Surrogate-model predictions

Crystal; Space group; Case; Method; Result
zinc-blende InP; F-43m; Be on In's site next to F on P's site; ML-predicted HSE06 hybrid DFT; complex binding energy ((Be_{In}–F_{P})[-] formed from Be_{In}[-] + F_{P}[0], isolated defects minus complex) 0.59 eV
β-Ga2O3; C2/m; complex formed by substitutional Mo on the Ga site and Li at an interstitial site; ML-estimated HSE06 hybrid DFT; complex binding energy ((Mo_{Ga}–Li_{i})[2+] formed from Mo_{Ga}[+] + Li_{i}[+], isolated defects minus complex) -0.35 eV
monoclinic ZrO2; P21/c; Y on Zr's site next to interstitial Mn; estimated HSE06 hybrid DFT; complex binding energy (Fermi level at the host's own trapped hole's level, isolated defects minus complex) 0.61 eV
zincite (ZnO); -; complex formed by substitutional Cu on the Zn site and substitutional Cu on the Zn site; estimated HSE06 hybrid DFT; complex binding energy ((Cu_{Zn}–Cu_{Zn})[+] formed from Cu_{Zn}[0] + Cu_{Zn}[+], isolated defects minus complex) 0.22 eV
wurtzite AlN; -; complex formed by substitutional Mn on the Al site and substitutional O on the N site; ML-predicted HSE06 hybrid DFT; complex binding energy ((Mn_{Al}–O_{N})[0] formed from Mn_{Al}[-] + O_{N}[+], isolated defects minus complex) 1.11 eV
β-Si3N4; -; complex formed by substitutional Ag on the Si site and substitutional As on the N site; estimated HSE06 hybrid DFT; complex binding energy ((Ag_{Si}–As_{N})[0] formed from Ag_{Si}[-] + As_{N}[+], isolated defects minus complex) 3.3 eV
3C-SiC; -; complex formed by substitutional In on the C site and a vacant Si site; ML-HSE06 hybrid DFT; complex binding energy ((In_{C}–Vac_{Si})[-] formed from In_{C}[-] + Vac_{Si}[0], isolated defects minus complex) 4.51 eV
rutile TiO2; P42/mnm; complex formed by a vacant O site and Mn at an interstitial site; ML-HSE06 hybrid DFT; complex binding energy ((Vac_{O}–Mn_{i})[0] formed from Vac_{O}[0] + Mn_{i}[0], isolated defects minus complex) 0.54 eV